These calculated values have been blurred a little, so none is exact.

If approximate DFT (r2SCAN) is used for an Al substitutional on Zn next to interstitial H in zinc-blende ZnS (F-43m), the resulting metastable (+1/0) defect level above the top of the valence band is 0.04 eV.
Property: metastable (+2/+1) defect level above the top of the valence band; system: a Sr substitutional on Hf next to the O vacancy in ferroelectric orthorhombic HfO<sub>2</sub> (remark: the host may rearrange around Sr_Hf–v_O(+2)); approximate hybrid DFT (HSE06) value: about 0.96 eV.
Here the metastable (+2/+1) defect level above the top of the valence band for a P substitutional on N next to a native N interstitial in wurtzite GaN (P6<sub>3</sub>mc) is given by approximate hybrid DFT (HSE06) as 1.73 eV.
Estimated metastable (-1/-2) defect level above the top of the valence band for a vacancy of O next to a vacancy of Zr in HfZrO4 (Pc, an ordered alloy) (approximate DFT (r2SCAN)): about 0.2 eV.
